These calculated values have been blurred a little, so none is exact

Q: What does approximate hybrid DFT (HSE06) give for Ba on Hf's site next to Lu on Hf's site in monoclinic HfO2 (P21/c) (remark: the host may rearrange around Ba_Hf–Lu_Hf(-1); the host may rearrange around Ba_Hf(0))?
A: The binding energy of the complex for Ba_{Hf}[0] + Lu_{Hf}[-] ⇌ (Ba_{Hf}–Lu_{Hf})[-] (energy released on pairing) is 0.31 eV.